A (010)-oriented surface of CaIrAl4 (#51) was studied in ML-r²SCAN, where its surface energy equals 1.32 J/m².

Within ML-r²SCAN, CsK4GaO4 (#61) (remark: without LO-TO splitting) is found to have a top optical phonon of 596 cm⁻¹.

Within ML-r2SCAN with HSE06's shift, a-Si23.5Y15.6O42N18.9 (remark: a learned potential made the glass; this method failed a lab check) is found to have a predicted Tauc gap of 4.79 eV.

Within ML-r2SCAN+rVV10, Rb3Cd2SnCl9 (#164) is found to have an energy of formation of -1.74 eV per atom.